crystal & functional & remark & electron barrier from the first layer into the second [eV] \\
\hline
junction between K$_{x}$Ag$_{1-x}$TaO$_{3}$ (x = 0.5) and Ba$_{x}$Pb$_{1-x}$TiO$_{3}$ (x = 0.5), coherently strained to (001)-oriented KTaO$_{3}$ & an ML model of a dielectric-dependent hybrid + SOC & this method failed a lab check & -0.30 \\
junction between KTa$_{x}$Nb$_{1-x}$O$_{3}$ (x = 0.75) and PbZr$_{x}$Sn$_{1-x}$O$_{3}$ (x = 0.25), coherently strained to (001)-oriented SrZrO$_{3}$ & an ML model of a dielectric-dependent hybrid + SOC & this method failed a lab check & 0.68 \\
LaAl0.75Ga0.25O3/PbSn0.5Ti0.5O3 on SrTiO3(001) & an ML model of a dielectric-dependent hybrid + SOC & this method failed a lab check & -1.68 \\
junction between β-AlGaO$_{3}$ and β-(Al$_{x}$Ga$_{1-x}$)$_{2}$O$_{3}$ (x = 0.75), coherently strained to (010)-oriented β-Ga$_{2}$O$_{3}$ & an ML model of a dielectric-dependent hybrid + SOC & this method failed a lab check & 0.38 \\
PbSnO3/SrZr0.25Hf0.75O3 on KTa0.5Sb0.5O3(001) & an ML model of a dielectric-dependent hybrid + SOC & this method failed a lab check & 2.16 \\
PbTiO3/Ba0.5Sr0.5Hf0.25Ti0.75O3 on SrTiO3(001) & an ML model of a dielectric-dependent hybrid + SOC & this method failed a lab check & 0.06 \\
junction between PbZrO$_{3}$ and Ba$_{x}$Sr$_{1-x}$ZrO$_{3}$ (x = 0.5), coherently strained to (001)-oriented Ba$_{0.5}$Sr$_{0.5}$ZrO$_{3}$ & an ML model of a dielectric-dependent hybrid + SOC & this method failed a lab check & 0.96 \\
CaSnO3/LaAl0.5Sc0.5O3 on KTa0.25Sb0.75O3(001) & an ML model of a dielectric-dependent hybrid + SOC & this method failed a lab check & 2.15 \\